Estimates from a network trained on simulations for real and hypothetical materials.

a-Si₀.₉₇Al₀.₀₃O₀.₂₃₈N₁.₁₆₄ by ML-r2SCAN+rVV10 (remark: a learned potential made the glass) => Young's modulus 233 GPa
Ti₂CoRh₂CuAl₂ (space group P4̄m2, tetragonal) by ML-r2SCAN => bulk modulus 184 GPa
Ag₃CrS₃ (space group R3̄, rhombohedral) by ML-r2SCAN+rVV10 => predicted band gap 0.92 eV
amorphous 88.7Bi₂O₃·11.3HfO₂ by ML-r2SCAN+rVV10 (remark: a learned potential made the glass) => Young's modulus 43.1 GPa